{"formula": "La5Ir5Zn2", "sg": "C2/m", "xc": "ML-r2SCAN meta-GGA", "width of the photon-energy range with hyperbolic dispersion [eV]": 0.000}
{"formula": "RbNaCa4SiAs2", "sg": "P2/m", "xc": "ML-r2SCAN meta-GGA", "cohesive energy of the solid [eV per atom]": 3.08}